According to ML-r2SCAN meta-GGA, ScMnCoP₂ (#119) has a predicted band-gap energy of 0.00 eV.
At the ML-r2SCAN with HSE06 band edges level, Sn on As's site in Cu6As4S9 (P1) (in the growth that favours it most) (remark: further charges may be stable) shows a formation energy with the Fermi level at midgap of 0.39 eV.
According to ML-r2SCAN+rVV10, BaB2Se4 (Cc) has an average electron effective mass of 1.25 mₑ.
According to ML-r2SCAN+rVV10 with HSE06 band edges, the CaAg(010)/Cu₂ZnSiTe₄(001) interface (remark: this method failed a lab check) has a Schottky barrier height for electrons of 0.26 eV.